# Estimates from a network trained on simulations for real and hypothetical materials

ML-HSE06+SOC run on In0.25Ga0.75As/In0.6875Al0.3125As0.25P0.75 on Al0.375Ga0.625P(110) finished: predicted second layer's gap = 1.19 eV
ML-HSE06+SOC run on germanium/ZnTe0.5Se0.5 heterojunction on Zn0.25Mg0.75S(001) finished: predicted second layer's gap = 1.82 eV
ML-HSE06+SOC run on In0.75Ga0.25As0.4375P0.5625/Al0.8125In0.1875As heterojunction on GaSb(001) finished: predicted second layer's gap = 1.20 eV
ML-HSE06+SOC run on In0.75Ga0.25As0.4375P0.5625/AlSb0.5625As0.4375 heterojunction on InP(001) finished: predicted second layer's gap = 1.48 eV
ML-HSE06+SOC run on GaAs0.5Sb0.5/In0.875Ga0.125P on GaSb(001) finished: predicted second layer's gap = 0.78 eV
ML-HSE06+SOC run on In0.375Ga0.625As0.875Sb0.125/In0.5Al0.5As0.375P0.625 on In0.8125Ga0.1875As(001) finished: predicted second layer's gap = 1.55 eV
ML-HSE06+SOC run on zinc selenide/Al0.125In0.875As heterojunction on ZnSe(001) finished: predicted second layer's gap = 0.64 eV
ML-HSE06+SOC run on Cd0.5Zn0.5S/Ga0.5Al0.5As heterojunction on Si(001) finished: predicted second layer's gap = 1.56 eV